Compound & Space group & Theory & Separation between the lowest conduction band and the next one of the same spin [eV] \\
\hline
orthorhombic Na3USe4 & Cmmm, no. 65 & ML-r²SCAN+rVV10 & 0.01 \\